Compound & Symmetry & System & Theory & Heat-capacity-weighted relative anharmonic linewidth (% of phonon frequency) \\
\hline
BaCaZnBi2 & Cmc21 & at 300 K & ML-r2SCAN+rVV10 & 1.84 \\
La$_{3}$Cu$_{3}$Sb$_{4}$ & I-43d, #220 & 300 K & ML-r²SCAN & 1.02 \\